# Values estimated by a neural network for materials that may not exist

Crystal; Symmetry; Theory; Remark; Result
trigonal CsCaRhCl6; P312; ML-r2SCAN+SOC; -; conduction spin splitting 7.1 meV
Tl(0001) deposited on B-terminated ScB2(0001); -; ML-r2SCAN+rVV10; this method failed a lab check; contact angle 0 degrees